According to ML-r2SCAN+U, Ti2InMoO6 (space group R3, No. 146) has a saturation magnetisation μ_0M_s of 0.022 T.
According to ML-r2SCAN+rVV10, a-SiAlLaOxNy (Si:Al:La = 51:44:5, O:N = 92:8) (remark: a learned potential made the glass) has an average coordination number of the cations of 4.32.